Neural-network predictions for known or invented materials

| crystal | symmetry | system | functional | result |
|---|---|---|---|---|
| TlBaAsS4 | P21/m | at 300 K | ML-r²SCAN+rVV10 | heat capacity weighted anharmonic linewidth percent of frequency 6.16 |
| RaSrTa2O7 | Immm | - | ML-r²SCAN | highest longitudinal phonon frequency at gamma 866 cm-1 |